Surrogate-model predictions

According to ML-estimated r2SCAN+rVV10, cubic VH2 (110) deposited on cubic BaF2 (111) (remark: this method failed a lab check: work of separation) has a work of separation of 0.78 J/m². At the ML-estimated r2SCAN+rVV10 level, Pm-3m PbTiO3(100) on I-4 ZnGa2Se4(100) shows a work of separation of 0.34 J/m². According to ML-estimated r2SCAN+rVV10, β-Mo2N (001) deposited on rhombohedral NiS (02-21) has a work of separation of 2.51 J/m². According to ML-estimated r2SCAN+rVV10, tetragonal TiAl (001) deposited on bcc Li (110) has a work of separation of 2.3 J/m². At the ML-estimated r2SCAN+rVV10 level, P42/mnm CrO2(100) on R-3m Sr3V2O8(01-12) (remark: this method failed a lab check: work of separation) shows a work of separation of 0.99 J/m². According to ML-estimated r2SCAN+rVV10, fcc Pd (111) deposited on CrB-type TaB (010) has a work of separation of 5.48 J/m². At the ML-estimated r2SCAN+rVV10 level, hexagonal Co (0001) deposited on cubic Laves phase PrPt2 (111) shows a work of separation of 3.58 J/m². According to ML-estimated r2SCAN+rVV10, B2 ErMg (110) deposited on zinc-blende ZnTe (110) (remark: this method failed a lab check: work of separation) has a work of separation of 1.63 J/m². At the ML-estimated r2SCAN+rVV10 level, Pm-3m FeCo(110) on P63mc CdSe(10-10) (remark: this method failed a lab check: work of separation) shows a work of separation of 1.36 J/m². According to ML-estimated r2SCAN+rVV10, P6222 NbSi2(10-10) on Fddd Sc2Se3(001) (remark: this method failed a lab check: work of separation) has a work of separation of 1.47 J/m². According to ML-estimated r2SCAN+rVV10, tetragonal Zr5Te4 (110) deposited on orthorhombic YGe3 (010) has a work of separation of 1.4 J/m². At the ML-estimated r2SCAN+rVV10 level, the Cu (001)/HfSi (210) interface (remark: this method has passed no lab check, and failed one on pairs that react) shows a work of separation of 3.21 J/m².